Estimated by a model fitted to DFT

Calculations on the H_i defect adjacent to the Ni interstitial in diamond with ML-estimated HSE06 yield a stabilization energy of the pair in H_i(-1) + Ni_i(0) → H_i–Ni_i(-1) of 1.31 eV. With estimated HSE06, we obtain for Ta at a Hf site beside a C atom occupying a Hf site in monoclinic HfO2 (P21/c) (remark: shallow levels aren't counted) a +1/-1 level, VBM-referenced of 4.01 eV. With ML-predicted r2SCAN, we obtain for N_O with a neighbouring V_O [+3] in quartz-type GeO2 a migration barrier of 2.48 eV. With surrogate HSE06, we obtain for a single F atom replacing C with substitutional B on the Si site as its nearest neighbour in 4H-SiC (P63mc) (remark: shallow levels aren't counted) a +1/0 charge-state transition energy above the VBM of 1.9 eV. With ML-estimated HSE06, we obtain for Si on O's site next to Ta on Sr's site in tetragonal SrTiO3 (I4/mcm) a binding energy in the neutral charge state of 1.91 eV. With ML-predicted HSE06, we obtain for Ag on Zn's site next to As on O's site in wurtzite ZnO (P63mc) a binding energy (positive if they attract) (Fermi level at mid-gap) of 1.11 eV. Calculations on Ni at an interstitial site next to Si substituting for Cu in Cu2O (Pn-3m) with ML-HSE06 yield a binding energy of the +1 complex of 0.32 eV. Calculations on interstitial vanadium diffusion in tin monoxide (P4/nmm) (tetragonal, +1 charge state) with estimated r²SCAN yield a migration barrier of 0.9 eV. Calculations on the Cl_N-O_i complex in α-GaN with ML-HSE06 yield a binding energy (positive if they attract) (Cl_N(+2) + O_i(0) → Cl_N–O_i(+2)) of 0.08 eV. Calculations on the As_P-V_In complex in zinc-blende InP (F-43m) with surrogate HSE06 yield a binding energy (positive if they attract) (As_P(0) + v_In(0) → As_P–v_In(0)) of 0.6 eV. Calculations on interstitial vanadium diffusion in rutile tin(IV) oxide (q = +2) with ML-estimated r2SCAN meta-GGA yield a migration barrier of 0.95 eV. Calculations on the La_Ti substitutional defect adjacent to Sn on the Ti sublattice in anatase TiO2 with ML-predicted HSE06 yield a binding energy (positive if they attract) (La_Ti(-1) + Sn_Ti(0) → La_Ti–Sn_Ti(-1)) of -0.05 eV. Calculations on the La_Hf-Fe_i complex in HfZrO4 (Pc) (an ordered alloy) with surrogate HSE06 yield a stabilization energy of the pair in La_Hf(-1) + Fe_i(0) → La_Hf–Fe_i(-1) of 0.28 eV. With ML-predicted HSE06, we obtain for tantalum at an aluminum site beside a tin atom occupying an aluminum site in rhombohedral LaAlO3 (R-3c) a binding energy (attraction positive) for Sn_Al(+1) + Ta_Al(+1) → Sn_Al–Ta_Al(+2) of -0.06 eV. Calculations on a complex of a Pt atom occupying a Si site and an O interstitial in zinc-blende SiGe (an ordered alloy) with ML-estimated HSE06 (remark: shallow levels aren't counted) yield a thermodynamic charge transition level (+1/0) from the valence band of 0.02 eV. With estimated HSE06, we obtain for a complex of substitutional Hf on the Y sublattice and an I atom occupying an O site in bixbyite Y2O3 a binding energy (positive if they attract) (between neutral defects) of 1.34 eV. With surrogate HSE06, we obtain for the nearest-neighbour configuration of N on the O sublattice and substitutional Ba on the Zr site in monoclinic ZrO2 (P21/c) a binding energy when E_F lies at mid-gap of -0.19 eV. With surrogate r2SCAN, we obtain for diffusing W interstitials, q = +3 in α-Al2O3 a diffusion barrier of 3.56 eV. With ML-predicted HSE06, we obtain for interstitial Co next to interstitial O in germanium a charge-conserving binding energy for Co_i(+1) + O_i(0) → Co_i–O_i(+1) of 0.35 eV. With ML-r2SCAN, we obtain for the +2 state of diffusing Si interstitials in La2O3 (P-3m1) (hexagonal) a migration energy of 1.7 eV. With ML-HSE06, we obtain for F on O's site next to interstitial Be in β-Ga2O3 a Fermi-level-dependent binding energy at mid-gap of -0.79 eV. With surrogate HSE06, we obtain for Mg on Ga's site next to Si on Zn's site in InGaZnO4 (P2/m) (an ordered alloy) a pair binding energy for a Fermi level at mid-gap of 0.79 eV. Calculations on Fe_int in the +1 charge state in ZnSe (F-43m) (zinc-blende) with estimated HSE06 yield an energy barrier for diffusion (excluding formation) of 0.38 eV. Calculations on a Bi atom occupying a Si site next to a Fe_i interstitial in silicon with estimated HSE06 (remark: shallow levels aren't counted) yield a +2/+1 level relative to the VBM of 0.33 eV.